Estimates, from a fitted model

compound | ML-estimated Debye temperature [K]
LaSb12Rh4 is 263
K3AsS4 is 198
LuGePd2 is 237
V2Ge0.1As0.9C (P63/mmc) is 556
Si2Ni0.9AuRh0.1 is 326
Nb7Co3B8 is 685
Lu0.1043Al1.9808Se3 is 255
AsGaAl is 311
Dy6Mg(GeSe7)2 is 235
Nb0.78Mo0.22B2 is 838
Ge4OsH6 is 268
LuV6Si6 is 621
Pb1.17Bi0.83Pd is 149
Zr2Ni0.68Cu0.32 is 222
Zr2Ni0.18Fe0.82 is 250
SrSe2(PO4)3 is 361
LiGa0.6Zn0.4 is 377
Cu8.01Ni0.05Pd1.794Sn3.146 is 278
ZnTiN2Sb2 (F-43m) is 297
TiP2Se6 is 150
Tm0.99Gd0.01 is 196
HfFe0.1Nb0.9Ta is 213
Nb1.15Ru0.85 (P4/mmm) is 351
GdZn8CuGe4 is 302